A fitted model's guesses for known or invented materials (not calculations).

* amorphous As18Sb16Te7S59 (at.%): ML-r2SCAN+D3 (remark: a learned potential made the glass) predicted Eg excluding tail states 1.7 eV